* La₃IrS₂ (I4/mmm, tetragonal): ML-r²SCAN+rVV10 plasma frequency ωp 3.43 eV
* Ag₉Ge₂SeBr₄F₂₀ (P4/mmm, tetragonal): ML-DFT-r2SCAN plasma frequency ωp 1.02 eV
* MnNi₃Pt₁₂ (P4/mmm, tetragonal): ML-DFT-r2SCAN plasma frequency ωp 5.45 eV
* Hf₃Mo₃As₂P (P-62m, hexagonal): ML-r²SCAN, from the Fermi surface average plasma frequency ωp 2.69 eV
* MnCo6Rh2 (Fmm2): ML-DFT-r2SCAN plasma frequency ωp 4.95 eV
* LaYRhSi₂ (C2/m, monoclinic): ML-DFT-r2SCAN plasma frequency ωp 2.45 eV
* DySc₂CrCo₂B₈ (Amm2, orthorhombic): ML-DFT-r2SCAN plasma frequency ωp 1.91 eV
* Nb4SnGeTa2 (P-6m2): ML-DFT-r2SCAN plasma frequency ωp 3.47 eV
* Ba₄PbBi₂HfO₁₂ (R-3, rhombohedral): ML-DFT-r2SCAN plasma frequency ωp 2.16 eV
* Li₂AuSn₂ (I4₁/amd, tetragonal): ML-DFT-r2SCAN plasma frequency ωp 4.68 eV
* HfTi₁₀Se₃N₁₁ (P-31m, trigonal): ML-DFT-r2SCAN plasma frequency ωp 2.86 eV
* Ca₂PdPt₄Te₃ (P-3, trigonal): ML-DFT-r2SCAN plasma frequency ωp 2.73 eV